formula  method  remark  valence offset (film less substrate) [eV]
trigonal CaMg2Sb2(0001)/trigonal CaMg2N2(0001) heterostructure  ML-r2SCAN+rVV10 with HSE06 band edges  -  0.86
Pm-3m KMgF3(100) on Fm-3m Tl2PtCl6(100)  ML-r2SCAN+rVV10 with HSE06 band edges  -  -2.32
R-3m RbTbS2(10-14) on F-43m ZnSe(110)  ML-r2SCAN+rVV10 with HSE06 band edges  4f levels left out  -0.34
monoclinic Nb2O5(100)/cubic SrTiO3(110) heterostructure, coincidence cell 2  ML-r2SCAN+rVV10 with HSE06 band edges  -  -0.29
orthorhombic InI(001)/orthorhombic Rb2ZnCl4(010) heterostructure  ML-r2SCAN+rVV10 with HSE06 band edges  -  3.17
β-BaO2H2(10-1)/hexagonal ZnO(10-10) heterostructure  ML-r2SCAN+rVV10 with HSE06 band edges  -  -0.96
tetragonal Ga2Te5(100)/cubic Bi4Si3O12(100) heterostructure  ML-r2SCAN+rVV10 with HSE06 band edges  -  2.08
orthorhombic P(010)/cubic ZnGa2O4(100) heterostructure  ML-r2SCAN+rVV10 with HSE06 band edges  -  4.05
orthorhombic Ta3I7(001)/hexagonal WSe2(0001) heterostructure  ML-r2SCAN+rVV10 with HSE06 band edges  -  -0.48
tetragonal LaOCl(001)/monoclinic In2Ge2O7(110) heterostructure  ML-r2SCAN+rVV10 with HSE06 band edges  -  0.43
trigonal GaPO4(0001)/tetragonal CuInS2(110) heterostructure  ML-r2SCAN+rVV10 with HSE06 band edges  -  -3.13
P4/nmm NdOCl(001) on Pa-3 MgSe2(100)  ML-r2SCAN+rVV10 with HSE06 band edges  4f levels left out  -2.25